Estimates, from a fitted model

Columns: ML-estimated volume per atom [Å³]; ML-estimated formation enthalpy [eV/at.]
La2P2IN9 = 16.2 -0.74
Y7Te2Au2 = 28 -0.96
MoH4CS2O4 = 12.4 -0.97
Si2Rh3S8I = 21 -0.63
Ba3Al3PSi2O14 (P321) = 13.7 -3.35
NaEuP4O12 = 12.7 -2.71
Tm(CuSe)3 = 19.5 -0.87
cerium nickel nitride (Ce3NiN) = 22 -0.84
cesium thulium telluride (CsTm4Te6) = 35 -1.57
RbGeBSe3 = 27 -0.59
YZnRh2 = 16.6 -0.68
ScSi16Yb9 = 18.8 -0.63
CuH7RuSe5N3 = 14.7 -0.17
AlH11Si4N2F4 = 12.2 -1.02
Na2PPdO4F = 12.8 -2.20
Cr2PS2 = 15.5 -0.77
Sr3Tb2Ge2Se8 = 27 -1.67
intermetallic SrTm2Cd4 = 27 -0.36
barium strontium sulfide (BaSr5S6) (C2/m) = 28 -2.44
Ba2Bi2S3O2 = 25 -1.66
RbB0.25Dy0.75H2C2SO9 = 13.0 -1.86
K1.9Li0.1NaCrF6 = 14.0 -3.12
lanthanum calcium fluoride (LaCaF4) = 15.2 -4.09
strontium titanium fluoride (SrTiF6) = 13.7 -3.83